* LaAuZnP2 in Cm: ML-DFT (r2SCAN) bulk modulus 83 GPa
* interface of SrZr0.5Sn0.5O3 with PbTiO3, pseudomorphic on SrZr0.75Sn0.25O3(001): an ML model of a dielectric-dependent hybrid+SOC (remark: this method failed a lab check) hole barrier from the first layer into the second -1.71 eV
* ScB12/ZnTe(001): ML-DFT (r2SCAN) interface energy 1.58 J/m²
* Y6Sr3Te8Se4 in P-1: ML-r²SCAN+rVV10 hole mass 0.58 m_e
* ScPSe3S in P-1, point defect Al(Sc): ML-hybrid DFT (HSE06) (remark: further charges may be stable) transition level above valence band (+1/0) 0.18 eV
* rhombohedral TlBiTe2(0001) deposited on hexagonal WSe2(0001): ML-r²SCAN+rVV10 with HSE06 band edges valence offset (film less substrate) 0.82 eV
* Mn4GeAs3 in Pm-3m: ML-DFT (r2SCAN) shear modulus 41.4 GPa
* (N2O)(CO2F2)2 in P1, (012) surface: ML-r²SCAN+rVV10 surface energy 0.13 J/m2